Estimated by a model fitted to DFT

When the Ge_Mg–V_Mg complex [-2] in MgO (rock-salt) is calculated with ML-estimated r2SCAN, the migration barrier is 2.25 eV.

We ran estimated r2SCAN on the Te interstitial in charge state +2 in GaP (zinc-blende) and found that its migration barrier is 1.43 eV.

We ran ML-r2SCAN on Y_i, q = +3 in wurtzite ZnO and found that its migration barrier is 1.09 eV.

When Nb in interstitial configuration, q = +4 in 3C-SiC is calculated with ML-r2SCAN, the migration energy is 2.61 eV.

We ran ML-estimated HSE06 on interstitial Fe carrying total charge +2 in ZrO2 (tetragonal) and found that its long-range migration barrier is 2.17 eV.

When As migration by the interstitial mechanism in ZnSe [F-43m] (zinc-blende, charge -1) is calculated with ML-estimated HSE06, the long-range migration barrier is 0.83 eV.

We ran ML-predicted r2SCAN on vacancy-mediated Si diffusion in AlAs [F-43m] (zinc-blende, on As's site, paired with a vacancy of As, charge -2) and found that its activation energy for migration is 2.73 eV.

When Cd_B + V_B complex with charge -4 in BN [F-43m] (zinc-blende) is calculated with surrogate r2SCAN, the migration barrier is 3.24 eV.

When mobile interstitial P in charge state +3 in La2O3 (hexagonal) is calculated with surrogate r2SCAN, the diffusion barrier is 1.88 eV.

We ran estimated r2SCAN on Re interstitial with charge +1 in WS2 (bulk 2H) and found that its rate-limiting migration barrier is 1.39 eV.

When vacancy-assisted S on P sites (with V_P) [-2] in InP [F-43m] (zinc-blende) is calculated with ML-estimated r2SCAN, the rate-limiting migration barrier is 2.4 eV.

When Hf_int with charge +4 in zinc-blende GaAs is calculated with surrogate r2SCAN, the migration energy is 1.84 eV.

We ran estimated HSE06 on Lu hopping via vacancies in TiO2 [I41/amd] (anatase, on Ti's site, paired with a vacancy of Ti, charge -5) and found that its rate-limiting migration barrier is 2.44 eV.

When the Te_Au–V_Au complex in fcc Au is calculated with ML-estimated r2SCAN, the migration barrier is 0.74 eV.

We ran estimated r2SCAN on As substituting Si and migrating via a Si vacancy in fluorite-type CoSi2 and found that its activation energy for migration is 1.98 eV.

When Pt in interstitial configuration [+2] in YF3 (orthorhombic) is calculated with ML-estimated r2SCAN, the migration energy is 1.98 eV.

When the Cr interstitial, q = +2 in wurtzite BeO is calculated with ML-predicted r2SCAN, the migration barrier is 1.66 eV.

We ran surrogate r2SCAN on C in interstitial configuration in the 0 charge state in α-Al2O3 and found that its energy barrier for diffusion (excluding formation) is 2.94 eV.

When the interstitial I atom, q = +1 in SnO2 [P42/mnm] (rutile) is calculated with surrogate r2SCAN, the migration barrier is 0.65 eV.

We ran ML-r2SCAN on Lu_C–V_C pair, q = +3 in diamond and found that its activation energy for migration is 8.99 eV.

We ran ML-estimated r2SCAN on As migration by the interstitial mechanism in Y3Al5O12 [Ia-3d] (garnet, charge +3) and found that its energy barrier for diffusion (excluding formation) is 1.24 eV.